Learned estimates of DFT results for materials that may not exist (not first-principles results)

When K2ScCrS4 (space group P2/m) is calculated with ML-HSEsol, the high-frequency relative permittivity is 5.35.

When PbLa4Ca4O15 (space group C2/c) is calculated with ML-r2SCAN, the high-frequency relative permittivity is 4.14.

When NaBiGeS4 (space group P2/m) is calculated with ML-r2SCAN, the high-frequency relative permittivity is 6.11.

We ran ML-HSE06 on Mn4SiO4(WO3)Cl2 (space group P21/m) and found that its high-frequency relative permittivity is 3.58.

We ran ML-HSE06 on Ag2CdSiS4 (space group I-4) and found that its high-frequency relative permittivity is 5.41.

When La5FeRe3O16 (space group P-1) is calculated with ML-HSE06, the high-frequency relative permittivity is 5.54.

We ran ML-HSE06 on CsBO2 (space group Cc) and found that its high-frequency relative permittivity is 2.41.

We ran ML-r2SCAN+U and HSE06 on Sr6Cd5O15 (space group R32) and found that its high-frequency relative permittivity is 3.72.

When MnAl2SnO6 (space group R3) is calculated with ML-r2SCAN+U and HSE06, the high-frequency relative permittivity is 3.58.

We ran ML-r2SCAN+U and HSE06 on YCrSbO6 (space group P-31c) and found that its high-frequency relative permittivity is 4.44.

When SrYMnFeO6 (space group R3) is calculated with ML-HSE06, on the structure from r2SCAN+U, the high-frequency relative permittivity is 5.82.

We ran ML-HSEsol on EuFe2TiNbO9 (space group P21) and found that its high-frequency relative permittivity is 5.28.

We ran ML-r2SCAN and HSE06 on TlLaBr6 (space group P-1) and found that its high-frequency relative permittivity is 4.12.

When AgCrP2Se6 (space group C2) is calculated with ML-r2SCAN+rVV10 and PBEsol+U, the high-frequency relative permittivity is 11.2.

We ran ML-r2SCAN on LiMgVO4 (space group Cmcm) and found that its high-frequency relative permittivity is 3.48.

When K6MgTe4 (space group C2/m) is calculated with ML-HSE06, the high-frequency relative permittivity is 3.57.

We ran ML-r2SCAN and r2SCAN+rVV10 on ordered K0.5Na1.5CuAs (space group Cmmm) and found that its high-frequency relative permittivity is 8.3.

We ran ML-r2SCAN on PbIn2Se4 (space group Pnma) and found that its high-frequency relative permittivity is 10.9.

When BiGaSb2 (space group P-4m2) is calculated with ML-HSE06, on the structure from HSEsol, the HSE06 electronic dielectric constant is 20.0.

We ran ML-r2SCAN and r2SCAN+rVV10 on Sr2BrCl3O8 (space group Aea2) and found that its high-frequency relative permittivity is 2.91.

When LaBiGeO6 (space group P312) is calculated with ML-r2SCAN0, the high-frequency relative permittivity is 3.78.

We ran ML-HSE06 on ordered Sr1.5Ca1.5Pb4S7 (space group Pm) and found that its high-frequency relative permittivity is 7.80.

We ran ML-r2SCAN on Mn2CrTeS2 (space group Ibam) and found that its ε∞ (r2SCAN) is 7.66.

When NaHf2(AsO4)3 (space group R-3c) is calculated with ML-r2SCAN, the ε∞ (r2SCAN) is 2.93.

When ordered BeSn0.5Ge0.5As2 (space group I-4) is calculated with ML-r2SCAN, the ε∞ (r2SCAN) is 11.4.

When NaLiNb4O11 (space group C2/m) is calculated with ML-r2SCAN and PBEsol+U, the high-frequency relative permittivity is 4.91.

When K3Np2Tl3Bi6S16 (space group R-3m) is calculated with ML-r2SCAN, the ε∞ (r2SCAN) is 8.1.

We ran ML-HSE06 on TlNiInI6 (space group P-1) and found that its high-frequency relative permittivity is 5.10.

We ran ML-r2SCAN on ordered ZnSe0.2S0.8 (space group P3m1) and found that its high-frequency relative permittivity is 5.57.

When K2UTcO6 (space group Fm-3m) is calculated with ML-r2SCANh, the high-frequency relative permittivity is 5.71.

When ordered LiAlZn0.8Hg1.2S4 (space group C2/c) is calculated with ML-r2SCAN, the ε∞ (r2SCAN) is 5.34.

When Ca3MoO6 (space group P21/c) is calculated with ML-r2SCANh, the high-frequency relative permittivity is 4.17.